PtNiLiO<sub>4</sub> (Imma)
functional: ML-r2SCAN+U
remark: without LO-TO splitting
top zone-centre optical mode: 656 cm^-1

HgZnTi<sub>4</sub>Ca<sub>2</sub>O<sub>12</sub> (P2)
functional: ML-r2SCAN
remark: without LO-TO splitting
top zone-centre optical mode: 786 cm^-1

Ba2Sc2O5 (Ima2)
functional: ML-PBE0
remark: without LO-TO splitting
top zone-centre optical mode: 706 cm^-1

Ba<sub>7</sub>O<sub>12</sub> (R-3)
functional: ML-r2SCAN
remark: without LO-TO splitting
top zone-centre optical mode: 914 cm^-1

ZrNp<sub>2</sub>K<sub>3</sub>O<sub>9</sub> (P3m1)
functional: ML-r2SCAN+U
remark: without LO-TO splitting
top zone-centre optical mode: 788 cm^-1

ZnCuCO3F2 (P6_3/m, no. 176)
functional: ML-r2SCAN
remark: without LO-TO splitting
top zone-centre optical mode: 1489 cm^-1

Zn<sub>2</sub>In<sub>8</sub>Sb<sub>4</sub>Te<sub>6</sub>Mo<sub>6</sub>Pt (R3m)
functional: ML-r2SCAN+rVV10
remark: without LO-TO splitting
top zone-centre optical mode: 271 cm^-1

C4H6LiCrF5N2 (C2/c)
functional: ML-r2SCAN+rVV10
remark: without LO-TO splitting
top zone-centre optical mode: 3241 cm^-1

Rb2Na4PaTaO8 (P-1)
functional: ML-r2SCANh
remark: without LO-TO splitting
top zone-centre optical mode: 744 cm^-1

Sm<sub>2</sub>O<sub>2</sub>CN<sub>2</sub> (P-3m1)
functional: ML-r2SCAN
remark: without LO-TO splitting
top zone-centre optical mode: 2124 cm^-1

Ca<sub>2</sub>SrO<sub>3</sub> (P-3m1)
functional: ML-r2SCAN
remark: without LO-TO splitting
top zone-centre optical mode: 501 cm^-1

AgScSe2 (P-3m1)
functional: ML-r2SCAN+rVV10
remark: without LO-TO splitting
top zone-centre optical mode: 267 cm^-1

SrHfAs<sub>2</sub>O<sub>8</sub> (C2/c)
functional: ML-r2SCAN
remark: without LO-TO splitting
top zone-centre optical mode: 948 cm^-1

In<sub>2</sub>LaO<sub>4</sub>I (P4/mmm)
functional: ML-r2SCAN
remark: without LO-TO splitting
top zone-centre optical mode: 582 cm^-1

V<sub>2</sub>CTe<sub>2</sub> (P-3m1)
functional: ML-r2SCAN
remark: without LO-TO splitting
top zone-centre optical mode: 599 cm^-1

Ag2CdSnSe2S2 (C2)
functional: ML-r2SCAN+rVV10
remark: without LO-TO splitting
top zone-centre optical mode: 332 cm^-1